Estimated by a model fitted to DFT

We ran estimated r2SCAN+rVV10 on PdTe2(0001) grown on WC(10-10) and found that its work of separation (WoS) is 1.29 J/m². We ran estimated r2SCAN+rVV10 on BaAg2(011) grown on Fe3Al2Si3(001) (remark: this method failed a lab check: work of separation) and found that its work of separation (WoS) is 2.01 J/m². We ran estimated r2SCAN+rVV10 on Zr3Te(110) grown on MgAu(110) and found that its work of separation (WoS) is 2.73 J/m². When Fm-3m BaO(100) on F-43m LuNiSb(100) is calculated with estimated r2SCAN+rVV10, the work of separation (WoS) is 1.19 J/m².